Estimates, from a fitted model

# ML-estimated high-frequency dielectric constant; ML-estimated thermal conductivity [W/(m K)]; ML-estimated polycrystalline shear modulus [GPa]; ML-estimated enthalpy of formation from the elements [eV/atom]
MnYPO 8.3, 4.7, 40.2, -2.19
Br7Cu2La 4.08, 0.68, 8.0, -1.21
NbNa2O2F3 2.47, 1.9, 26.7, -2.99
Ho3ClO4 3.55, 4.6, 47.8, -3.75